# Learned estimates of DFT results for materials that may not exist

crystal; symmetry; method; volume per atom [A^3/atom]
C10H18N8O2; C2/c; ML-r²SCAN+rVV10; 8.3
monoclinic Sr3MgV3Os2O14; Cm; ML-r²SCAN+U; 12